Approximate values from a learned model:

When Cs3 La3 Se8 U1 (R-3m) is calculated with ML-r2SCAN+rVV10, the formation energy is -1.98 eV per atom.
We ran ML-r2SCAN on Ca3 N6 Ti2 U1 (C2/m) and found that its formation energy is -1.60 eV per atom.
When Nb1 Pd6 Ti1 (P4/mmm) is calculated with ML-r2SCAN, the formation energy is -0.48 eV per atom.
When Ag1 La1 Se1 Sr1 Te2 (Cmcm) is calculated with ML-r2SCAN+rVV10, the formation energy is -1.58 eV per atom.
We ran ML-PBEsol on BaLa2BC2O (Cmcm) and found that its formation energy is -0.99 eV per atom.
When Y15Sc3Zn4Cu7Ni14 (P1) is calculated with ML-r2SCAN, the formation energy is -0.34 eV per atom.
We ran ML-r2SCAN+U on Ba3Cr4Si4Pb2O21 (P-1) and found that its formation energy is -2.74 eV per atom.
We ran ML-r2SCAN on Au2 B2 Na2 O1 Pb1 S5 (C2) and found that its formation energy is -0.89 eV per atom.